Ir3Al11Mn4Ti2(110) (P2/c) was studied in ML-DFT-r2SCAN, where its surface energy per unit area equals 1.8 J/m^2.
Sn2SiO6(22-1) (C2/c) was studied in ML-r2SCAN+rVV10, where its surface energy per unit area equals 1.0 J/m^2.
Li(110) on Ti5Si3(10−10) (Mn5Si3 structure) was studied in ML-r2SCAN+rVV10 (remark: this method failed a lab check), where its reversible work per unit area to separate the interface into two free surfaces equals 2.0 J/m^2.
AuCoZr2Sb2 (R3m) was studied in ML-DFT-r2SCAN, where its static k value equals 25.
V18Li2O39 (C2/m) was studied in ML-r2SCAN+U, where its G-modulus equals 54 GPa.
Mo2La5O12 (P1) was studied in ML-r2SCAN+U (remark: without LO-TO splitting), where its top zone-centre optical mode equals 726 cm^-1.
a two-layer AuLiBr4 slab was studied in ML-r2SCAN+rVV10 (remark: this method failed a lab check), where its energy per unit area required to separate the layers equals 0.23 J/m^2.
monolayer GaTe on HfTe2 was studied in ML-r2SCAN+rVV10, where its unrelaxed work of separation W_sep equals 0.2 J/m^2.
glassy B29Ge3Ti68 was studied in ML-DFT-r2SCAN (remark: a learned potential made the glass), where its formation energy per atom equals -0.3 eV per atom.
Within ML-DFT-r2SCAN, Ir in Ni at 550 K is found to have a free energy change per solute atom on segregation from the bulk to grain boundaries of -0.2 eV.
Cd5SeS4 (I-4) (temperature: 300) was studied in ML-r2SCAN+rVV10, where its mean κ_lat at 300 K with no phonon–isotope scattering (r2SCAN phonon BTE) equals 8 W/(m K).
Within ML-r2SCAN+rVV10 on a learned potential's paths, sulfur vacancy diffusion in Pb12Sn5Ba8S25 (Pc) (ion charge: -2, path: the easiest) is found to have a diffusion barrier of 0.8 eV.
Within ML-DFT-r2SCAN, a neutral nitrogen vacancy in Mg24B7N23 (P4mm) (N-rich) is found to have an energy of formation of 1.6 eV.
In0.8125Ga0.1875As0.6875P0.3125/Zn0.5Mg0.5S0.875Se0.125, strained to InP (001) was studied in ML-HSE06 + SOC (remark: this method failed a lab check), where its valence-band offset (In0.8125Ga0.1875As0.6875P0.3125 minus Zn0.5Mg0.5S0.875Se0.125) equals 1.4 eV.
Within ML-DFT-r2SCAN, NiCo3Ge4 (Pm) is found to have a G-modulus of 85 GPa.
Within ML-DFT-r2SCAN, Rh3YLa3Se5 (P21/c) is found to have an estimated band-gap energy of 0.0 eV.
the TiSb2(101) (I4/mcm)/GeTe(11-20) (R3m) contact was studied in ML-r2SCAN+rVV10 with HSE06 band edges (remark: this method failed a lab check), where its n-SBH equals 0.6 eV.
A neutral oxygen vacancy in GaY2O4 (Cmcm) (O-rich) was studied in ML-DFT-r2SCAN, where its energy of formation equals 5.0 eV.
Lu4InS3 (Pm-3m) was studied in ML-r2SCAN+rVV10, where its heat of formation equals -1.7 eV per atom.
Within ML-DFT-r2SCAN, a pair of Y_Ti and Ti_Y antisite defects in YTi2O (P63/mmc) (charge: 0) is found to have a formation energy of a close antisite pair of 2.0 eV.
TcY2O5 (I4/m) was studied in ML-DFT-r2SCAN, where its effective mass of a hole (m*h) equals 4 m0.
NaTaO3/LaGaO3, strained to AgNbO3 (001) was studied in an ML model of a dielectric-dependent hybrid + SOC (remark: this method failed a lab check), where its conduction-band offset (LaGaO3 minus NaTaO3) equals 1.5 eV.
Within ML-DFT-r2SCAN, SnCu2LaN (Cmcm) is found to have a ρ(300 K) of 28 μΩ cm.
Within ML-HSE06 + SOC, In0.5Ga0.5As0.8125P0.1875/ZnxCd1−xS (x = 0.75), strained to In0.75Al0.25As (001) (remark: this method failed a lab check) is found to have a conduction-band offset (Zn0.75Cd0.25S minus In0.5Ga0.5As0.8125P0.1875) of 0.4 eV.
Within ML-r2SCAN+rVV10, In0.81Zn0.12Ge0.07O1.475 glass (remark: a learned potential made the glass) is found to have a density of 6.6 g/cm^3.
Within ML-r2SCAN+U and HSE06, Na12Sr4Co3O14 (P41) is found to have a static k value of 11.
Within ML-DFT-r2SCAN, the Au(Os) alloy at 550 K is found to have a free energy change per solute atom on segregation from the bulk to grain boundaries of -0.1 eV.
Within ML-DFT-r2SCAN, SrSb7H7SO24 (P-1) (at 300 K) is found to have an isotope-pure lattice thermal conductivity (LTC) of 2.5 W/(m K).
A neutral nickel vacancy in Ni5B3 (C2) (Ni-rich) was studied in ML-DFT-r2SCAN, where its energy of formation equals 1.3 eV.
Within ML-DFT-r2SCAN, B24C19Co57 glass (remark: a learned potential made the glass; the modulus is about 15% above a fully relaxed glass's) is found to have a Young's modulus (Y) of 204 GPa.
The (201) surface of BaInCu (C2/m) was studied in ML-DFT-r2SCAN, where its E_vac − EF equals 2.5 eV.
Within ML-r2SCAN+rVV10 with HSE06 band edges, monolayer PdS2 on ZrC(100) (remark: this method failed a lab check) is found to have an n-SBH of 0.5 eV.